Estimates, from a fitted model

Each compound, then its ML-estimated average volume per atom [Å³]
Na2SnBr6, 31.6
Gd2Pd2Sn, 22.0
AuC3H6IN2O, 13.31
Ta2H10C4Br8O3, 17.38
Si4H9PbC5O12, 11.45
Na6InSb3, 30.3
YTe2, 28.7
Ba5Mn4Nd8Te21, 32.9
VPtS3, 18.27
Cs6Dy21BrO34, 16.76
Cs3Mn2Cl7 [I4/mmm], 30.3
Mg2BH9NO, 8.67
Fe2(SO3)3, 12.93
SrH2SCO3F, 12.04
BaMnO9P2V, 12.94
GdHoV2O8, 13.54
NiFe12, 11.88
CuCr1.17Ti0.83Se4, 19.68
CsSrYb2Al3F18, 13.78
InH10BrO2, 12.23
SrH2CClO3 [#12], 12.47
Na2CaSb2MoO10, 12.91
Ag1.6Tl0.4NiS2O14H12, 9.90
CsNa3NbO2F7, 15.45